Surrogate-model predictions

formula, functional, ideal work of separation (W_sep) [J/m^2]
Fm-3m LaH2(111) on P63/mmc ScTe(10-13), ML-estimated r²SCAN+rVV10, 1.3